Estimates for ideal, clean interfaces

crystal  method  remark  result
Pm3̄m CoAl (111)/R3̄m RbHoO₂ (101̄4)  estimated r²SCAN+rVV10  this method failed a lab check: work of separation  separation work 1.5 J/m^2
R-3m RbLuSe2(0001) on Fd-3m C(110)  estimated r²SCAN+rVV10  -  separation work 0.54 J/m^2
P6/mmm TiB₂ (101̄1)/Fm3̄m Al (100)  estimated r²SCAN+rVV10  -  separation work 2.88 J/m^2
Cmcm ZrGe2(001) on Fm-3m Au(110)  estimated r²SCAN+rVV10  -  separation work 2.17 J/m^2
Fm3̄m Pd (100)/Pnma Sb₂S₃ (101)  estimated r²SCAN+rVV10  this method failed a lab check: work of separation  separation work 2.39 J/m^2
P6/mmm ThIr₅ (112̄1)/P6/mmm YB₂ (101̄1)  estimated r²SCAN+rVV10  -  separation work 4.25 J/m^2
F4̄3m BN (110)/Pnma Sb₂S₃ (100)  estimated r²SCAN+rVV10  -  separation work 0.45 J/m^2
Pm3̄m TmAu (111)/R3̄m KErTe₂ (0001)  estimated r²SCAN+rVV10  this method failed a lab check: work of separation  separation work 0.88 J/m^2
R-3m YOF(0001) on C2/c LuNbO4(22-1)  estimated r²SCAN+rVV10  -  separation work 1.35 J/m^2
Al(001) on Y2O3(110) (bixbyite structure)  estimated r²SCAN+rVV10  this method failed a lab check: a work of adhesion's change between two substrates  ideal work of separation (W_sep) 1.27 J/m^2
Fm3̄m Co (111)/Cmcm ScGe (001)  estimated r²SCAN+rVV10  -  separation work 2.86 J/m^2
Im-3m Li(110) on P63mc Ru7B3(0001)  estimated r²SCAN+rVV10  -  separation work 3.12 J/m^2
R-3c TeO3(01-12) on P-421m AgYTe2(001)  estimated r²SCAN+rVV10  -  separation work 2.14 J/m^2
R-3m La2GeI2(0001) on P-3m1 AgScSe2(10-10)  estimated r²SCAN+rVV10  -  separation work 0.22 J/m^2
P3121 BaZnO2(10-10) on I41/amd ScPO4(100)  estimated r²SCAN+rVV10  -  separation work 1.51 J/m^2
Cmcm NaAlF₄ (010)/P4₂/nmc HfO₂ (001)  estimated r²SCAN+rVV10  -  separation work 0.71 J/m^2
Pnma K₂SO₄ (100)/P6₃/mmc K₃P (101̄0)  estimated r²SCAN+rVV10  -  separation work 0.57 J/m^2
Fm3̄m LaSe (100)/Fm3̄m LaSb (100)  estimated r²SCAN+rVV10  -  separation work 0.79 J/m^2
Pm3̄m PdCu₃ (110)/Fm3̄m DyH₂ (110)  estimated r²SCAN+rVV10  -  separation work 2.8 J/m^2
Pm3̄m LaSn₃ (100)/Pm3̄n Mo₃Ge (110)  estimated r²SCAN+rVV10  -  separation work 3.55 J/m^2
Im3̄m Na (100)/P4̄m2 AlInAs₂ (001) [zincblende (100)]  estimated r²SCAN+rVV10  this method failed a lab check: work of separation  separation work 1.09 J/m^2
Ga(010) on KMgF3(110) (cubic perovskite structure)  estimated r²SCAN+rVV10  this method failed a lab check: a work of adhesion's change between two substrates  ideal work of separation (W_sep) 0.34 J/m^2
P6̄m2 WC (112̄0)/Fm3̄m PtIn₂ (111)  estimated r²SCAN+rVV10  -  separation work 2.42 J/m^2
Fm-3m Ir2P(100) on P6/mmm ThIr5(0001)  estimated r²SCAN+rVV10  -  separation work 5.25 J/m^2